Estimates, from a fitted model

For each compound: ML-estimated bulk modulus K [GPa]; ML-estimated highest Γ-point phonon frequency [cm⁻¹]; ML-estimated fusion temperature [K]; ML-estimated formation enthalpy [eV/atom]
Nb2N3: 310 750 2187 -1.0
V2Ti: 140 300 1729 -0.04
Nb0.97In0.03P0.95: 200 410 2233 -1.0
NiO2: 75 650 1279 -0.77
PbCaSe2: 49 180 1525 -1.4
Mg0.97Yb0.03 (P63/mmc, hexagonal): 36 290 872 -0.02
CeNi2P2: 110 380 1772 -1.1
V2.86N3.76O0.24: 220 790 1928 -1.0
Mn0.85Pb0.15O: 120 480 1656 -1.8
YCo4P12 (Im-3): 150 480 1561 -0.58
Lu6MoSe12: 58 250 1663 -1.6
Li2Ni3O4: 130 620 1738 -1.6
Ba2Cs2Se3: 22 150 1328 -1.9
Ca2MgN4: 80 1300 1255 -0.63
Na10Ge2Mo3N12: 60 970 1170 -0.47
ZnTiSe2O4: 53 760 1046 -1.7